* polar orthorhombic hafnium dioxide (No. 29), vanadium replacing Hf: ML-r2SCAN with HSE06 band edges (remark: further charges may be stable) (0/-1) acceptor level above the valence band 2.72 eV
* Cs2Na2CeSe4 (No. 12), vacancy on the Na sublattice (V_Na): ML-r2SCAN+rVV10 with HSE06 band edges (remark: further charges may be stable) (0/-1) acceptor level above the valence band 0.66 eV
* FeSi4As4 (No. 1), Sn replacing As (Sn_As): ML-r2SCAN with HSE06 band edges (remark: further charges may be stable) (0/-1) acceptor level above the valence band 0.95 eV
* MgCdSi2P4 (No. 82), Al replacing Si (Al_Si): ML-DFT-HSE06 (remark: further charges may be stable) (0/-1) acceptor level above the valence band 0.14 eV
* Cs6Sr3As12SO39 (No. 2), N replacing O (N_O): ML-DFT-HSE06 (remark: further charges may be stable) (0/-1) acceptor level above the valence band 2.28 eV
* antiperovskite Sr3GeO (No. 62), Ni replacing Ge (Ni_Ge): ML-r2SCAN+rVV10 with HSE06 band edges (remark: further charges may be stable) (0/-1) acceptor level above the valence band 0.37 eV
* olivine-type calcium orthogermanate, Li replacing Ca (Li_Ca): ML-DD-RSH-CAM (remark: further charges may be stable) (0/-1) acceptor level above the valence band 2.87 eV
* yttrium aluminum borate (No. 155), Fe replacing Y (Fe_Y): ML-DD-RSH-CAM (remark: further charges may be stable) (0/-1) acceptor level above the valence band 4.12 eV